Estimates from a network trained on simulations for materials that may not exist (not first-principles results).

ML-r2SCAN with HSE06 band edges gives C on O's site in LaSb5O12 [R-3m] (in the growth that favours it most) (remark: further charges may be stable) a formation energy (charge +2, Fermi level at VBM) of 1.54 eV.